Estimates for ideal, clean interfaces

When P63/mmc BaAgSb(0001) on P63/mmc LaSeF(0001) is calculated with ML-predicted r2SCAN+rVV10, the work per unit area to separate the interface into two free surfaces is 0.89 J/m^2.
We ran ML-predicted r2SCAN+rVV10 on Pm-3m NdHg(111) on Fd-3m HfMo2(111) and found that its work per unit area to separate the interface into two free surfaces is 3.78 J/m^2.
We ran ML-predicted r2SCAN+rVV10 on a tetragonal CuAu(110)/cubic PtSn2(111) stack and found that its work per unit area to separate the interface into two free surfaces is 1.81 J/m^2.
When an orthorhombic NiGe(001)/cubic Li(110) stack is calculated with ML-predicted r2SCAN+rVV10, the work per unit area to separate the interface into two free surfaces is 2.38 J/m^2.
We ran ML-predicted r2SCAN+rVV10 on P42/ncm AuBr(001) on Pnnm OsSb2(101) and found that its work per unit area to separate the interface into two free surfaces is 0.41 J/m^2.
When a hexagonal Cr2AlC(10-10)/cubic TbAs(100) stack is calculated with ML-predicted r2SCAN+rVV10, the work per unit area to separate the interface into two free surfaces is 1.36 J/m^2.
When a cubic LaMg(100)/cubic CoAl(110) stack is calculated with ML-predicted r2SCAN+rVV10, the work per unit area to separate the interface into two free surfaces is 2.93 J/m^2.
We ran ML-predicted r2SCAN+rVV10 on Pa-3 PdSb2(111) on P63/mmc BN(0001) (remark: this method failed a lab check: work of separation) and found that its work per unit area to separate the interface into two free surfaces is 0.37 J/m^2.
When P4/nmm PaAs2(001) on Fm-3m Ag(100) is calculated with ML-predicted r2SCAN+rVV10, the work per unit area to separate the interface into two free surfaces is 1.68 J/m^2.
We ran ML-predicted r2SCAN+rVV10 on a TiSi2(010) (Fddd)/cubic Ir(100) stack and found that its work per unit area to separate the interface into two free surfaces is 5.25 J/m^2.
We ran ML-predicted r2SCAN+rVV10 on R32 Ni3S2(21-31) on R-3m RbTmO2(10-14) (remark: this method failed a lab check: work of separation) and found that its work per unit area to separate the interface into two free surfaces is 0.61 J/m^2.
When a tetragonal Cr5B3(101)/tetragonal CsAgO(110) stack is calculated with ML-predicted r2SCAN+rVV10 (remark: this method failed a lab check: work of separation), the work per unit area to separate the interface into two free surfaces is 1.8 J/m^2.